Estimated by a model fitted to DFT

{"compound": "zinc-blende ZnS", "system": "Hf on Zn's site next to Hf on Zn's site", "method": "ML-predicted HSE06", "binding energy of the 0 complex [eV]": 0.65}
{"compound": "fluorite CaF2", "system": "Ni_i defect and the V_F defect on neighbouring sites", "method": "ML-HSE06", "binding energy for v_F(-1) + Ni_i(-1) → v_F–Ni_i(-2) [eV]": 0.39}
{"compound": "rock-salt TiN", "system": "O substituting Ti and migrating via a Ti vacancy", "method": "ML-estimated r2SCAN", "hopping barrier for long-range diffusion [eV]": 4.1}
{"compound": "α-quartz SiO2", "system": "first-neighbour pair formed by substitutional Sc on the Si site and substitutional Li on the Si site", "method": "estimated HSE06", "binding energy (positive if they attract) (Li_Si(-2) + Sc_Si(-1) → Li_Si–Sc_Si(-3)) [eV]": -0.87}
{"compound": "cubic BN", "system": "complex of a Fe interstitial and a Mn interstitial", "method": "ML-predicted HSE06", "binding energy (positive if they attract) (Fe_i(+1) + Mn_i(+2) → Fe_i–Mn_i(+3)) [eV]": -0.63}
{"compound": "zinc-blende CdTe", "system": "nearest-neighbor pair of an In atom occupying a Cd site and a Br_Te substitution", "method": "ML-predicted HSE06", "remark": "shallow levels aren't counted", "ε(+2/0) − E_V [eV]": 1.34}
{"compound": "hafnon (HfSiO4)", "system": "substitutional Ag on the Hf site and the Sn_Hf substitutional defect on neighbouring sites", "method": "ML-HSE06", "binding energy (Fermi level at the conduction band's bottom) [eV]": -1.47}
{"compound": "Si", "space_group": "Fd-3m", "system": "mobile interstitial As [0], diamond-cubic", "method": "estimated r2SCAN", "diffusion barrier [eV]": 0.26}